Estimates, from a fitted model

For each compound: ML-estimated average volume per atom [Å³]; ML-estimated Debye temperature [K]; ML-estimated heat of formation [eV per atom]
SrK2 is 66.9, 105, 0.03
Al$_{2}$F$_{8}$Sr is 12.82, 441, -3.99
I$_{4}$O$_{20}$Rb$_{2}$Te$_{3}$ is 15.97, 247, -0.97
Ba$_{5}$Cl$_{4}$GaS$_{4}$ is 29.0, 220, -2.43
Pt$_{2}$Si$_{2}$Tb is 16.94, 252, -1.09
TaScCa5SiO7 is 14.03, 486, -3.06
GeRu$_{2}$Zr is 14.91, 435, -0.70
GaLiO$_{6}$S$_{2}$ is 12.58, 379, -1.74
Nd2Cu2Bi is 23.5, 205, -0.55
B$_{3}$CaH$_{12}$K is 10.72, 373, -0.35
LaSr0.9Ba0.1NiO4 is 13.22, 393, -2.70
CaGe$_{2}$N$_{2}$O$_{2}$ (P2$_{1}$) is 13.43, 465, -1.49
H$_{8}$C$_{4}$SBr$_{3}$O$_{3}$ is 13.30, 202, -0.40
Cl$_{2}$Cu$_{2}$H$_{3}$N$_{2}$O$_{2}$ is 12.92, 261, -0.51
Eu(AlH)2 is 16.29, 383, -0.41
AgH$_{5}$C$_{3}$INO is 13.16, 176, -0.23
CN$_{4}$NdZr$_{4}$ is 13.22, 554, -1.72
Ga$_{21}$Pd$_{10}$Tl$_{4}$ is 17.61, 264, -0.41
AlAs2H6NO8 (P-1) is 10.12, 396, -1.40
Tb2As17 is 22.3, 261, -0.36
AgF$_{11}$MnTe$_{2}$ is 15.33, 210, -2.13
Ca2CuMoO6 is 11.87, 449, -2.42
K3Sr3TlI10 is 43.0, 120, -1.68
IMo$_{2}$O$_{15}$P$_{3}$Zn$_{2}$ (Fdd2) is 14.57, 336, -2.12